Rough figures, taken from calculations and perturbed at random

We ran approximate HSE06 on Sr$_\text{Hf}$-F$_\text{O}$ in monoclinic HfO$_2$ (remark: the host may rearrange around F_O–Sr_Hf(+2); a lower state of F_O–Sr_Hf(+2) may be missing; the host may rearrange around Sr_Hf(+1)) and found that its binding energy (positive if they attract) (F_O(+1) + Sr_Hf(+1) → F_O–Sr_Hf(+2)) is 0.15 eV.